The V_{Li} defect in lithium zinc fluoride Li3Zn2F7 [Cmc21, no. 36] (in the growth that favours it most) was studied in ML-r2SCAN with HSE06 band edges (remark: further charges may be stable), where its energy of formation for net charge -1 with the electron chemical potential at the VBM equals 3.04 eV.